{"compound": "orthorhombic rhodium nickel silicide RhNiSi", "space_group": "Pnma", "method": "ML-r²SCAN", "formation energy [eV/atom]": -0.68}
{"compound": "SrCr2As2", "space_group": "I4/mmm", "method": "ML-r²SCAN", "formation energy [eV/atom]": -0.71}
{"compound": "tetragonal tungsten molybdenum silicide WMo4Si3", "space_group": "I4/mcm", "method": "ML-r²SCAN", "formation energy [eV/atom]": -0.34}
{"compound": "rhombohedral Y6Zr3N8F2", "space_group": "R-3m", "method": "ML-r²SCAN+rVV10", "formation energy [eV/atom]": -2.33}